formula; symmetry; case; theory; remark; result
Na2CdGeSe4; Pmn21; Na on Cd's site, in the growth that favours it most; ML-r2SCAN with HSE06 band edges; further charges may be stable; formation energy for EF in the middle of the band gap 0.33 eV
Cu3Pb2B4O11; Pmm2, No. 25; -; ML-DFT (r2SCAN); -; me* 7.9 m_0
SiO2/GeO2-doped TiO2 glass (13 mol% SiO2 and 2 mol% GeO2); -; -; ML-r2SCAN with HSE06's shift; "a learned potential made the glass; this method failed a lab check"; predicted optical band gap Eg from the Tauc plot 4.09 eV
La4GaSn2Sb6Pt9; P-4m2, No. 115; -; ML-DFT (r2SCAN); -; bulk modulus B0 118 GPa